Estimates from a network trained on simulations (not calculations):

With ML-r2SCAN+U shifted to the HSE06 gap, we obtain for Ga2FeCa2Si3O13 (P2_1/m) a refractive index at long wavelengths of 1.90.
Calculations on NiSc6Si2S14 (P3) with ML-r2SCAN shifted to the HSE06 gap yield a refractive index at long wavelengths of 2.60.